Estimates for ideal, clean interfaces

At the ML-r2SCAN+rVV10 level, PtCoO<sub>2</sub>(01-12) covered by Ag<sub>2</sub>F(10-10) shows a work of separation of 1.54 J/m².

According to ML-r2SCAN+rVV10, Ni<sub>3</sub>S<sub>2</sub>(10-11) covered by Al(110) has a work of separation of 1.84 J/m².

At the ML-r2SCAN+rVV10 level, P6/mmm YSi2(11-20) on Fm-3m KI(110) (remark: this method failed a lab check: work of separation) shows a work of separation of 0.44 J/m².

According to ML-r2SCAN+rVV10, KInTe<sub>2</sub>(100) covered by PdAs<sub>2</sub>(111) (remark: this method failed a lab check: work of separation) has a work of separation of 0.89 J/m².

At the ML-r2SCAN+rVV10 level, HfB<sub>12</sub>(100) covered by Nb(100) shows a work of separation of 5.33 J/m².

According to ML-r2SCAN+rVV10, SrF<sub>2</sub>(111) covered by Ca(111) (remark: this method failed a lab check: work of separation) has a work of separation of 0.81 J/m².

At the ML-r2SCAN+rVV10 level, CuInS<sub>2</sub>(101) covered by ZrTe<sub>3</sub>(001) (remark: this method failed a lab check: work of separation) shows a work of separation of 0.32 J/m².

According to ML-r2SCAN+rVV10, ScTe(10-13) covered by Tc(10-10) has a work of separation of 3.01 J/m².

According to ML-r2SCAN+rVV10, CaO(110) covered by Ca(111) (remark: this method failed a lab check: a work of adhesion's change between two substrates) has a work of separation of 1.29 J/m².

According to ML-r2SCAN+rVV10, Mo<sub>3</sub>Ge(100) covered by Ti<sub>2</sub>GaN(0001) has a work of separation of 4.9 J/m².

According to ML-r2SCAN+rVV10, NdOCl(001) covered by Nd<sub>2</sub>O<sub>2</sub>Se(0001) has a work of separation of 0.61 J/m².

At the ML-r2SCAN+rVV10 level, CaSb<sub>2</sub>O<sub>6</sub>(11-20) covered by Cu(100) (remark: this method failed a lab check: work of separation) shows a work of separation of 1.82 J/m².

At the ML-r2SCAN+rVV10 level, Mg<sub>3</sub>Nb<sub>6</sub>O<sub>11</sub>(0001) covered by 6H SiC(0001)B shows a work of separation of 2.49 J/m².

According to ML-r2SCAN+rVV10, SrPd<sub>2</sub>(100) covered by CrB<sub>4</sub>(100) has a work of separation of 3.37 J/m².

At the ML-r2SCAN+rVV10 level, P-62m Pd2Ge(10-10) on Pm-3n Mo3Si(100) shows a work of separation of 4.08 J/m².

At the ML-r2SCAN+rVV10 level, TaB<sub>2</sub>(10-12) covered by Ti<sub>3</sub>AlC(110) shows a work of separation of 4.81 J/m².